Estimates, from a fitted model

For each compound: ML-estimated temperature of fusion [kelvins]; ML-estimated thermal conductivity [W/(m K)]
Pd3Cs4EuF12 = 1000, 1.24
ScSrSi4N7 = 2300, 6.4
TcPd = 2000, 61
GaNiV = 1400, 7.1
P0.97As0.03I3 = 350, 0.80
GdNa3Cl6 = 870, 1.21
SrBrCl = 1000, 1.10
GaSb0.08As0.92 = 1300, 15.4